Machine-learning estimates, not calculations

tetragonal titanium aluminide (110) on cubic titanium carbide (100) / ML-r2SCAN+rVV10 / interfacial work of separation: 2.79 J/m²
Fm-3m Au(100) on Pnnm NiSb2(101) / ML-r2SCAN+rVV10 / interfacial work of separation: 1.78 J/m²
hexagonal titanium diboride (10-11) on B2 TiRe(100) / ML-r2SCAN+rVV10 / interfacial work of separation: 5.06 J/m²
orthorhombic ditungsten carbide (010) on orthorhombic Nb5B6(010) / ML-r2SCAN+rVV10 / interfacial work of separation: 5.1 J/m²
Ccce AuSn4(001) on Cmmm Ta5B6(010) / ML-r2SCAN+rVV10 / interfacial work of separation: 2.01 J/m²
Pm-3m RuAl(100) on Pm-3m SrMg(110) / ML-r2SCAN+rVV10 / interfacial work of separation: 3.04 J/m²
cubic lithium telluride (111) on tetragonal Sr2ZnN2(001) / ML-r2SCAN+rVV10 / interfacial work of separation: 0.88 J/m²
C15 PrMg2(111) on cubic titanium nitride (100) / ML-r2SCAN+rVV10 / interfacial work of separation: 1.67 J/m²
cubic TbNiSb(110) on cubic gallium phosphide (110) / ML-r2SCAN+rVV10 / interfacial work of separation: 1.44 J/m²
hexagonal NbAu2(10-10) on cubic SiC2N4(111) / ML-r2SCAN+rVV10 (remark: this method failed a lab check: work of separation) / interfacial work of separation: 2.05 J/m²
R-3m Pt3Te4(0001) on Fm-3m Na2O(111) / ML-r2SCAN+rVV10 (remark: this method failed a lab check: work of separation) / interfacial work of separation: 0.49 J/m²
A15 Nb3Te(111) on orthorhombic zirconium monosilicide (001) / ML-r2SCAN+rVV10 / interfacial work of separation: 3 J/m²